Surrogate-model predictions

When a film of LuRh2 (110) (Fd-3m) on Ni2Si (100) (Pnma) is calculated with estimated r2SCAN+rVV10, the work of interfacial separation is 4.24 J m⁻².

We ran estimated r2SCAN+rVV10 on Fd-3m LaNi2(100) on F-43m ZnS(100) (remark: this method failed a lab check: work of separation) and found that its work of interfacial separation is 2.49 J m⁻².

When a film of CuAu3 (110) (Pm-3m) on WSi2 (110) (I4/mmm) is calculated with estimated r2SCAN+rVV10, the work of interfacial separation is 2.96 J m⁻².

We ran estimated r2SCAN+rVV10 on Fm-3m Ag(110) on R-3m TlErS2(0001) (remark: this method failed a lab check: work of separation) and found that its work of interfacial separation is 0.55 J m⁻².

When a film of Ag2F (01-11) (P-3m1) on TaN (10-10) (P-6m2) is calculated with estimated r2SCAN+rVV10, the work of interfacial separation is 1.39 J m⁻².

We ran estimated r2SCAN+rVV10 on a film of CuScO2 (10-10) (P63/mmc) on SrMg2As2 (0001) (P-3m1) and found that its work of interfacial separation is 0.96 J m⁻².

When a film of RbPrSe2 (10-11) (R-3m) on Ca2GeO4 (100) (Pnma) is calculated with estimated r2SCAN+rVV10, the work of interfacial separation is 0.74 J m⁻².

When a film of ThGe (100) (Fm-3m) on In (110) (I4/mmm) is calculated with estimated r2SCAN+rVV10, the work of interfacial separation is 1.28 J m⁻².

We ran estimated r2SCAN+rVV10 on a film of Ag (111) (Fm-3m) on Ca2Ge (011) (Pnma) (remark: this method failed a lab check: work of separation) and found that its work of interfacial separation is 1.3 J m⁻².

We ran estimated r2SCAN+rVV10 on a film of Ti (10-11) (P63/mmc) on Na (111) (Im-3m) and found that its work of interfacial separation is 1.22 J m⁻².

When Fm-3m YH2(110) on R-3m Bi2Se3(0001) is calculated with estimated r2SCAN+rVV10 (remark: this method failed a lab check: work of separation), the work of interfacial separation is 1.12 J m⁻².

We ran estimated r2SCAN+rVV10 on a film of Ca (100) (Fm-3m) on Cu (111) (Fm-3m) and found that its work of interfacial separation is 2.07 J m⁻².

We ran estimated r2SCAN+rVV10 on Pt(111) on C-ended W2C(110) (ζ-Fe2N structure) (remark: this method has passed no lab check, and failed one on pairs that react) and found that its work of separation (WoS) is 3.83 J m⁻².

When a film of TaNi2 (001) (I4/mmm) on CaAg (111) (Cmcm) is calculated with estimated r2SCAN+rVV10, the work of interfacial separation is 2.64 J m⁻².

When a film of Cu3Al (001) (Pmmn) on LiPd (0001) (P-6m2) is calculated with estimated r2SCAN+rVV10, the work of interfacial separation is 3.01 J m⁻².

We ran estimated r2SCAN+rVV10 on a film of Rh (110) (Fm-3m) on NbRu (111) (P4/mmm) and found that its work of interfacial separation is 6.09 J m⁻².

When C2/c Nb2O5(111) on P63mc CdS(11-20) is calculated with estimated r2SCAN+rVV10, the work of interfacial separation is 0.48 J m⁻².

When a film of AlPO4 (10-10) (P3121) on Zn2PN3 (100) (Cmc21) is calculated with estimated r2SCAN+rVV10, the work of interfacial separation is 0.54 J m⁻².

We ran estimated r2SCAN+rVV10 on Ni (111) on Ti-terminated Ti3SiC2 (0001) (remark: this method has passed no lab check, and failed one on pairs that react) and found that its work of separation (WoS) is 5.35 J m⁻².

When a film of NdGa2 (10-11) (P6/mmm) on Cr3C2 (001) (Pnma) is calculated with estimated r2SCAN+rVV10, the work of interfacial separation is 3.43 J m⁻².

We ran estimated r2SCAN+rVV10 on a film of RuO2 (101) (P42/mnm) on PtTe (0001) (R-3m) and found that its work of interfacial separation is 0.63 J m⁻².

When R-3m PdCoO2(0001) on Pnma LaGaO3(110) is calculated with estimated r2SCAN+rVV10 (remark: this method failed a lab check: work of separation), the work of interfacial separation is 1.92 J m⁻².

We ran estimated r2SCAN+rVV10 on a film of ScB12 (111) (Fm-3m) on CaHCl (001) (P4/nmm) (remark: this method failed a lab check: work of separation) and found that its work of interfacial separation is 0.32 J m⁻².

When a film of ZrS3 (001) (P21/m) on ZrO2 (100) (P42/nmc) is calculated with estimated r2SCAN+rVV10, the work of interfacial separation is 0.58 J m⁻².